Ba2LuSi2O6F3 (P4/mmm) / ML-r²SCAN / electron mass (in the ab plane) 0.51 m_e